According to ML-r²SCAN+rVV10 with HSE06 band edges, Hf₂Si(101) (I4/mcm)/LaP(100) (Fm3̄m) (remark: this method failed a lab check) has an electron barrier of -0.45 eV. According to ML-DFT-r2SCAN, Ca₁₁HfC₂₄ (space group C2/m, monoclinic) has an electronic permittivity by r2SCAN of 5.88. According to ML-r²SCAN+rVV10, the Ta(110)/TiSi(210) (FeB type) interface (remark: this method failed a lab check) has a work of separation of 4.02 J/m². At the ML-DFT-r2SCAN level, the (100) surface of HfFeSi (space group Pnma, orthorhombic) shows a work function of 3.45 eV. According to ML-DFT-r2SCAN, CrAlGe (space group Cmcm, orthorhombic) has an estimated band gap of 0.00 eV. At the ML-r²SCAN+rVV10 with HSE06 band edges level, P-1 Ca2V2O7(001) on P42/nmc HgI2(001) shows a valence offset (film less substrate) of -1.60 eV. At the ML-r²SCAN and r²SCAN+rVV10 level, ordered K₀.₂₅Na₀.₇₅TlBr₄ (space group P6₃/m, hexagonal) shows an electronic permittivity of 3.86. According to ML-RPBE, the (112) surface of ThFeC (space group P4₂/mmc, tetragonal) has an adsorption energy of H by RPBE of -0.73 eV. According to ML-r²SCAN+U, the (001) surface of NaTl₂TiCl₆ (space group P1̄, triclinic) (from the bulk band edges) has an ionization potential of 5.33 eV. At the ML model of a dielectric-dependent hybrid + SOC level, the junction between KNbO₃ and CaZr₀.₅Ti₀.₅O₃ on BiScO₃(001) (remark: this method failed a lab check) shows a hole barrier from the first layer into the second of 0.41 eV. According to ML-r²SCAN+rVV10, the Cu(111)/C-ended Ti₃AlC(001) (antiperovskite type) interface (remark: this method failed a lab check) has a work of separation of 3.12 J/m². At the ML-DFT-PBEsol level, the (111) surface of Pd₃Rh (space group Pm3̄m, cubic) shows a surface energy of 1.79 J/m². At the ML-DD-RSH-CAM level, H in an interstitial position (Hᵢ) in CaGa₂As₂ (space group R3̄m, rhombohedral) (remark: further charges may be stable) shows a transition level above valence band (0/-1) of 0.00 eV. According to ML-r²SCAN+rVV10, the Pt₃Sn(111)/HfO₂(001) (baddeleyite structure) interface (remark: this method failed a lab check) has a work of separation of 1.14 J/m². According to ML-r²SCAN+rVV10, bilayer ZrTeS (remark: this method failed a lab check) has a work of separation of 0.283 J/m². At the ML-DFT-r2SCAN level, the (101̄1) surface of YHPo (space group P6̄m2, hexagonal) shows an ionization potential of 4.58 eV.